Approximate values from a learned model for possibly hypothetical materials (not calculations).

ML-r2SCAN+rVV10 gives RuWO5 (C2) a volume of 11.5 Å³/atom.

ML-DFT-r2SCAN gives ordered Li3In0.5Ga0.5S3 (P1) a hole polaron binding of 112 meV.